Calculated results with some random noise added

According to approximate DFT (r2SCAN), interstitial Ca diffusion in zinc blende gallium arsenide (q = +2) has an energy barrier for three-dimensional migration of 1.2 eV.

According to approximate DFT (r2SCAN), migration of the O_N–v_N pair in zinc blende boron nitride (q = +2) (remark: The guest and the vacancy have formal charges of one sign, so they may repel, and be kept together only by the definition) has an energy barrier for three-dimensional migration of 7.36 eV.

According to approximate DFT (r2SCAN), migration of the As_N–v_N pair in wurtzite gallium nitride (q = +1) has an energy barrier for three-dimensional migration of 4.51 eV.

At the approximate DFT (r2SCAN) level, Be migration by the interstitial mechanism in InGaAs2 [P-4m2] (ordered zinc-blende, charge +2) shows a migration barrier in the (0 0 1) plane of 0.92 eV.

At the approximate DFT (r2SCAN) level, H migration by the interstitial mechanism in Al [Fm-3m] (fcc) shows an energy barrier for three-dimensional migration of 0.12 eV.

According to approximate DFT (r2SCAN), migration of the Hf_In–v_In pair in zinc blende indium phosphide (q = -2) has an energy barrier for three-dimensional migration of 1.59 eV.

According to approximate DFT (r2SCAN), interstitial Br diffusion in bulk 2H-molybdenum disulphide (q = +1) (remark: The test that the top is a first-order saddle didn't settle) has a migration barrier in the (0 0 1) plane of 0.25 eV.

At the approximate DFT (r2SCAN) level, interstitial Ni diffusion in θ-aluminum oxide (q = +2, unpaired electrons: 2) shows an E_mig along [0 1 0] of 0.63 eV.

At the approximate hybrid DFT (HSE06) level, interstitial Pt diffusion in α-quartz germania (q = +2) shows an E_mig along [0 0 1] of 1 eV.

At the approximate DFT (r2SCAN) level, interstitial Mo diffusion in zinc blende ZnS (q = +3, unpaired electrons: 3) shows an energy barrier for three-dimensional migration of 1.18 eV.

At the approximate DFT (r2SCAN) level, migration of the S_Si–v_Si pair in diamond-cubic silicon (q = +1, unpaired electrons: 1) (remark: The lowest form's or the saddle's largest moves, in the smaller cell and then in HSE06, add up to over 0.8 Å, so HSE06's value is less sure) shows an energy barrier for three-dimensional migration of 2.34 eV.

At the approximate DFT (r2SCAN) level, interstitial Co diffusion in rhombohedral LAO (q = +1) (remark: At the highest saddle the closed shell isn't the lowest electronic state; If the spin changes on the way, to 2 unpaired electrons, the barrier in r2SCAN could be as low as 1.99 eV; If the spin changes on the way, to 2 unpaired electrons, the barrier in HSE06 could be as low as 1.74 eV) shows an E_mig along [1 2 1̄] of 3.11 eV.

At the approximate DFT (r2SCAN) level, interstitial Ru diffusion in bulk 2H-tungsten disulfide (q = 0, unpaired electrons: 2) shows a migration barrier in the (0 0 1) plane of 0.8 eV.

According to approximate DFT (r2SCAN), interstitial S diffusion in bixbyite indium(III) oxide (q = +2) has an energy barrier for three-dimensional migration of 1.96 eV.

At the approximate DFT (r2SCAN) level, interstitial Ge diffusion in 3C-silicon carbide (q = +4) shows an energy barrier for three-dimensional migration of 3.48 eV.

At the approximate DFT (r2SCAN) level, migration of the Cl_Te–v_Te pair in zinc blende ZnTe (q = +1) shows an energy barrier for three-dimensional migration of 1.75 eV.

According to approximate hybrid DFT (HSE06), interstitial F diffusion in bixbyite scandia (q = -1) has an energy barrier for three-dimensional migration of 2.24 eV.

At the approximate hybrid DFT (HSE06) level, interstitial Mg diffusion in zinc blende cadmium telluride (q = +2) shows an energy barrier for three-dimensional migration of 0.49 eV.